Estimates for ideal, clean interfaces

Compound & Functional & Remark & Work of separation [J/m²] \\
\hline
PtTe(0001) (R-3m) deposited on Cd(0001) (P6$_3$/mmc) & ML-r2SCAN+rVV10 & - & 0.7 \\
CdP$_2$(100) (Pna2$_1$) deposited on Si$_3$Ge(112) (P-4m2) [diamond structure (110)] & ML-r2SCAN+rVV10 & - & 1.4 \\
FePt(001) (P4/mmm) deposited on CuS$_2$(100) (Pa-3) & ML-r2SCAN+rVV10 & - & 2.9 \\
NdPt$_2$(100) (Fd-3m) deposited on Sr$_2$Sn(001) (Pnma) & ML-r2SCAN+rVV10 & this method failed a lab check: work of separation & 1.8 \\
P4/mmm MnPt(101) on Fm-3m Rb2O(111) & ML-r2SCAN+rVV10 & this method failed a lab check: work of separation & 0.6 \\
YGa$_2$(0001) (P6/mmm) deposited on FePt(101) (P4/mmm) & ML-r2SCAN+rVV10 & - & 3.3 \\
Zr$_5$Te$_4$(110) (I4/m) deposited on La$_2$BiO$_2$(103) (I4/mmm) & ML-r2SCAN+rVV10 & - & 1 \\
Ca$_3$SnO(110) (Pm-3m) deposited on Mg$_2$Sn(110) (Fm-3m) & ML-r2SCAN+rVV10 & - & 1.2 \\